# Properties predicted by machine learning for real and hypothetical materials (not simulated directly)

CdAgF3 (space group Pm-3m, #221) by ML-GW (G0W0@r2SCAN) => estimated electronic band gap 4.28 eV
(010)-oriented CoSiTe4 surface (space group P2/c, #13) by ML-RPBE => adsorption energy of atomic nitrogen at the GGA-RPBE level 1.77 eV
GaInZnO4 (space group Cmcm, #63), nitrogen replacing oxygen by ML-DD-RSH-CAM (remark: further charges may be stable) => E(1-/0) - E_VBM 2.27 eV
Mg5Co2AuSe4S5 (space group P21) by ML-r2SCAN => incompressibility 55 GPa
Mo3OsS8 (space group P-6m2, #187), for T = 300 K by ML-r2SCAN+rVV10 => lattice thermal conductivity without isotope scattering 87 W/m-K
amorphous Zn0.56Zr0.18Ga0.16Al0.1Ox by ML-r2SCAN+rVV10 (remark: a learned potential made the glass) => elastic modulus 104 GPa
W3Mo3Rb2C24 (space group R-3m, #166) by ML-r2SCAN => incompressibility 115 GPa
(10-11)-oriented Tc2MnO6 surface (space group P-31m, #162), from the bulk band edges by ML-r2SCAN => E_vac − E_VBM 5.96 eV
CuTb2NaS4 (space group Cmcm, #63) by ML-r2SCAN => incompressibility 61 GPa
SnLa2Ge2 (space group P4/mbm, #127) by ML-r2SCAN => ΔHf -0.84 eV per atom
Sr3Lu2Ga3P3W2O25 (space group Cm, #8) by ML-r2SCAN+U => effective mass (holes) 9.0 m_0
AgFe in contact with amorphous ZrO2 by ML-r2SCAN (remark: a learned potential made the glass) => unrelaxed W_sep 0.52 J m-2
Sr3CO5 (space group P4/ncc) by ML-r2SCAN (remark: without LO-TO splitting) => ω_max(Γ) 1413 cm-1
Hf (space group P63/mmc, #194), Au at infinite dilution by ML-r2SCAN => solution energy relative to the elemental solute -0.46 eV
AgCuPtF6 (space group P42nm), (110) surface, from the bulk band edges by ML-HSE06 => E_vac − E_VBM 7.07 eV
copper containing dissolved nitrogen at 800 kelvin by ML-r2SCAN => grain boundary segregation free energy -0.57 eV